Estimated by a model fitted to DFT

{"compound": "4H-SiC", "space_group": "P63mc", "system": "Ge on C's site next to Ta on C's site", "method": "estimated HSE06", "remark": "shallow levels aren't counted", "charge-state transition level (2+/+) referenced to the VBM [eV]": 0.42}
{"compound": "ZrHfO4", "space_group": "Pc, monoclinic", "system": "substitutional P impurity at the Zr site adjacent to a substitutional C impurity at the O site (PZr–CO), alloy in an ordered configuration", "method": "surrogate HSE06", "remark": "shallow levels aren't counted", "charge-state transition level (3-/5-) referenced to the VBM [eV]": 5.36}
{"compound": "ferroelectric orthorhombic HfO2", "system": "interstitial Cr atom adjacent to a substitutional Be impurity at the Hf site (Cr(i)–Be(Hf))", "method": "ML-HSE06", "remark": "shallow levels aren't counted", "acceptor ionization energy (0/-) [eV]": 3.67}
{"compound": "cubic In2O3", "system": "vacant O site adjacent to a substitutional Li impurity at the In site (VO–LiIn)", "method": "ML-HSE06", "remark": "shallow levels aren't counted", "charge-state transition level (+/0) referenced to the VBM [eV]": 0.68}
{"compound": "ZnGaInO4", "space_group": "P2/m, monoclinic", "system": "native O interstitial adjacent to a substitutional Hf impurity at the Zn site (O(i)–Hf(Zn)), alloy in an ordered configuration", "method": "surrogate HSE06", "remark": "shallow levels aren't counted", "charge-state transition level (2+/0) referenced to the VBM [eV]": 1.78}
{"compound": "α-Al2O3", "space_group": "R-3c", "system": "Nb on Al's site next to P on O's site", "method": "ML-predicted HSE06", "remark": "shallow levels aren't counted", "charge-state transition level (2-/3-) referenced to the VBM [eV]": 8.05}
{"compound": "zinc-blende InP", "space_group": "F-43m", "system": "Cd on In's site next to interstitial Co", "method": "ML-HSE06", "remark": "shallow levels aren't counted", "charge-state transition level (+/0) referenced to the VBM [eV]": 0.61}
{"compound": "MgO", "system": "substitutional Sc impurity at the Mg site adjacent to a substitutional Nb impurity at the Mg site (ScMg–NbMg)", "method": "ML-HSE06", "remark": "shallow levels aren't counted", "charge-state transition level (4+/3+) referenced to the VBM [eV]": 2.07}
{"compound": "tetragonal rutile SnO2", "system": "interstitial Mn atom adjacent to a vacant O site (Mn(i)–Va(O))", "method": "ML-estimated HSE06", "remark": "shallow levels aren't counted", "charge-state transition level (3+/2+) referenced to the VBM [eV]": 1.61}
{"compound": "beta-Si3N4", "system": "substitutional Nb impurity at the Si site adjacent to a substitutional Hf impurity at the Si site (NbSi–HfSi)", "method": "ML-HSE06", "remark": "shallow levels aren't counted", "charge-state transition level (2-/3-) referenced to the VBM [eV]": 5.45}
{"compound": "diamond (C)", "system": "interstitial Fe atom adjacent to a substitutional Sb dopant (Fe(i)–Sb(C))", "method": "ML-predicted HSE06", "remark": "shallow levels aren't counted", "charge-state transition level (2+/+) referenced to the VBM [eV]": 2.36}
{"compound": "rutile GeO2", "system": "substitutional Li impurity at the Ge site adjacent to a substitutional F impurity at the O site (LiGe–FO)", "method": "ML-predicted HSE06", "remark": "shallow levels aren't counted", "charge-state transition level (-/2-) referenced to the VBM [eV]": 1.5}
{"compound": "β-Ga2O3", "space_group": "C2/m, monoclinic", "system": "vacant Ga site adjacent to a substitutional Li impurity at the Ga site (VGa–LiGa)", "method": "estimated HSE06", "remark": "shallow levels aren't counted", "charge-state transition level (2-/3-) referenced to the VBM [eV]": 2.31}
{"compound": "GaN", "system": "interstitial Co atom adjacent to a substitutional In impurity at the Ga site (Co(i)–In(Ga))", "method": "ML-predicted HSE06", "remark": "shallow levels aren't counted", "charge-state transition level (3+/2+) referenced to the VBM [eV]": 0.09}
{"compound": "AlN", "system": "interstitial Mn atom adjacent to a substitutional As impurity at the N site (Mn(i)–As(N))", "method": "ML-estimated HSE06", "remark": "shallow levels aren't counted", "charge-state transition level (+/0) referenced to the VBM [eV]": 3.46}
{"compound": "hexagonal BN", "system": "substitutional Sr impurity at the B site adjacent to a substitutional Mg impurity at the B site (SrB–MgB)", "method": "ML-HSE06", "remark": "shallow levels aren't counted", "charge-state transition level (2+/+) referenced to the VBM [eV]": 0.63}
{"compound": "GaAs", "system": "substitutional Si impurity at the As site adjacent to a substitutional F impurity at the As site (SiAs–FAs)", "method": "ML-estimated HSE06", "remark": "shallow levels aren't counted", "charge-state transition level (+/-) referenced to the VBM [eV]": 0.96}
{"compound": "monoclinic ZrO2", "system": "substitutional Ti impurity at the Zr site adjacent to a substitutional Ti impurity at the Zr site (TiZr–TiZr)", "method": "ML-estimated HSE06", "remark": "shallow levels aren't counted", "acceptor ionization energy (0/-) [eV]": 3.68}
{"compound": "sinoite (Si2N2O)", "system": "substitutional Y impurity at the Si site adjacent to a substitutional P impurity at the Si site (YSi–PSi)", "method": "ML-estimated HSE06", "remark": "shallow levels aren't counted", "charge-state transition level (2-/4-) referenced to the VBM [eV]": 6.59}
{"compound": "hexagonal La2O3", "space_group": "P-3m1, trigonal", "system": "substitutional Sc impurity at the La site adjacent to a substitutional C impurity at the La site (ScLa–CLa)", "method": "ML-estimated HSE06", "remark": "shallow levels aren't counted", "charge-state transition level (3+/2+) referenced to the VBM [eV]": 0.55}
{"compound": "α-quartz SiO2", "system": "interstitial Na atom adjacent to a substitutional Li impurity at the Si site (Na(i)–Li(Si))", "method": "ML-estimated HSE06", "remark": "shallow levels aren't counted", "acceptor ionization energy (0/-) [eV]": 2.6}
{"compound": "ceria (CeO2)", "space_group": "Fm-3m", "system": "Sb on Ce's site next to interstitial Cr", "method": "ML-HSE06", "remark": "shallow levels aren't counted", "acceptor ionization energy (0/-) [eV]": 3.23}
{"compound": "rutile TiO2", "system": "substitutional Li impurity at the Ti site adjacent to a substitutional Be impurity at the Ti site (LiTi–BeTi)", "method": "surrogate HSE06", "remark": "shallow levels aren't counted", "acceptor ionization energy (0/-) [eV]": 0.47}
{"compound": "zinc-blende SiGe", "system": "interstitial Mn atom adjacent to a substitutional Ga impurity at the Si site (Mn(i)–Ga(Si)), alloy in an ordered configuration", "method": "estimated HSE06", "remark": "shallow levels aren't counted", "charge-state transition level (+/0) referenced to the VBM [eV]": 0.57}
{"compound": "molybdenite (MoS2)", "space_group": "P6_3/mmc, hexagonal", "system": "substitutional Si impurity at the Mo site adjacent to a substitutional Mn impurity at the Mo site (SiMo–MnMo)", "method": "ML-estimated HSE06", "remark": "shallow levels aren't counted", "acceptor ionization energy (0/-) [eV]": 0.33}
{"compound": "cubic Y2O3", "space_group": "Ia-3", "system": "Te on O's site next to a vacancy of Y", "method": "ML-HSE06", "remark": "shallow levels aren't counted", "charge-state transition level (3+/2+) referenced to the VBM [eV]": 1.28}
{"compound": "cubic Sc2O3", "space_group": "Ia-3, cubic", "system": "vacant Sc site adjacent to a substitutional I impurity at the O site (VSc–IO)", "method": "ML-estimated HSE06", "remark": "shallow levels aren't counted", "charge-state transition level (0/2-) referenced to the VBM [eV]": 2.29}
{"compound": "alpha-CaF2", "system": "interstitial Ni atom adjacent to a substitutional Se impurity at the F site (Ni(i)–Se(F))", "method": "ML-HSE06", "remark": "shallow levels aren't counted", "charge-state transition level (-/2-) referenced to the VBM [eV]": 9.32}
{"compound": "CuAu-I ordered GaInAs2", "system": "interstitial Cu atom adjacent to a substitutional Fe impurity at the Ga site (Cu(i)–Fe(Ga)), alloy in an ordered configuration", "method": "ML-predicted HSE06", "remark": "shallow levels aren't counted", "charge-state transition level (+/0) referenced to the VBM [eV]": 0.03}